Machine-learning estimates, not calculations

Q: What does surrogate r²SCAN give for vacancy-assisted diffusion of substitutional carbon on tellurium sites in CdTe (doubly positive)?
A: The migration barrier is 1.36 eV.

Task: estimate the surrogate r²SCAN result for Br migration by the interstitial mechanism in Y3Al5O12 in Ia-3d (garnet, charge -1).
Answer: migration barrier 1.06 eV

Q: What does ML-HSE06 give for Li migration by the vacancy mechanism in La2O3 in P-3m1 (hexagonal, on La's site, paired with a vacancy of La, charge -5)?
A: The migration barrier is 1.14 eV.

Q: What does ML-predicted r²SCAN give for carbon diffusing interstitially in β-Si3N4 (doubly negative)?
A: The migration barrier is 1.01 eV.

Task: estimate the estimated r²SCAN result for vacancy-assisted diffusion of substitutional arsenic on oxygen sites in bixbyite Y2O3 (singly positive).
Answer: migration barrier 2.12 eV

Q: What does estimated r²SCAN give for vacancy-assisted diffusion of substitutional tantalum on titanium sites in rutile TiO2 (triply negative)?
A: The migration barrier is 2.43 eV.

Q: What does surrogate r²SCAN give for indium diffusing interstitially in bulk 2H-WS2 (singly positive)?
A: The migration barrier is 1.35 eV.

Q: What does estimated r²SCAN give for nitrogen diffusing interstitially in orthorhombic YF3 (triply positive)?
A: The migration barrier is 0.91 eV.